Thanks — so Ti0.6Nb2.4Rh1.1C1.8 has an ML-estimated Young's modulus of 356 GPa, right?